Estimates, from a fitted model

For each compound: ML-estimated formation enthalpy [eV/atom]; ML-estimated heat conductivity [W/(m K)]; ML-estimated linear thermal expansion coefficient [10⁻⁶ K⁻¹]; ML-estimated rigidity [GPa]
NaTe, -0.8, 0.98, 33.6, 8.6
Li2Ni2O6Te, -1.6, 3.51, 16.0, 65
F16NaYb5, -4.1, 1.97, 15.2, 41.6
LuP5S14, -0.52, 1.61, 17.4, 9.4
InTe3Y, -1.0, 1.05, 12.4, 13.5
Ni3P2, -0.53, 20.2, 12.8, 63
Cu6Hf4S9, -1.2, 1.31, 10.3, 36.1
O9SrW4, -2.2, 3.89, 7.2, 75
F4Fe, -2.0, 2.75, 25.2, 16.6
Mn2Ge, -0.18, 7.0, 17.3, 51
Bi0.9Sb0.1H1.5, 0.16, 3.57, 22.4, 9.9
FSbSe, -1.1, 1.58, 20.8, 13.6
AlRb5Se4, -1.4, 0.69, 30.3, 6.9
In4Ir3 (R-3m), -0.25, 21.6, 10.3, 58
Ge6Yb (Fddd), -0.23, 12.6, 13.9, 40.2
AuNb, -0.16, 43.8, 9.4, 73